- In0.125Al0.125Ga0.75As/Zn0.375Cd0.25Mg0.375S heterostructure, pseudomorphic on GaAs(110): ML-HSE06 + spin-orbit coupling (remark: this method failed a lab check) band offset VBM(In0.125Al0.125Ga0.75As) − VBM(Zn0.375Cd0.25Mg0.375S) 1.9 eV
- Si0.25Ge0.71875Sn0.03125/Sn on GaAs(001): ML-HSE06 + spin-orbit coupling (remark: this method failed a lab check) band offset VBM(Si0.25Ge0.71875Sn0.03125) − VBM(Sn) -0.2 eV
- In0.0625Al0.0625Ga0.875Sb/In0.75Al0.25P0.3125Sb0.6875 on In0.6875Al0.3125As(001): ML-HSE06 + spin-orbit coupling (remark: this method failed a lab check) band offset VBM(In0.0625Al0.0625Ga0.875Sb) − VBM(In0.75Al0.25P0.3125Sb0.6875) 0.2 eV
- InxGa1−xAs (x = 0.4375)/GaAs1−xSbx (x = 0.9375) heterostructure, pseudomorphic on In0.25Al0.75As(001): ML-HSE06 + spin-orbit coupling (remark: this method failed a lab check) band offset VBM(In0.4375Ga0.5625As) − VBM(GaAs0.0625Sb0.9375) -0.9 eV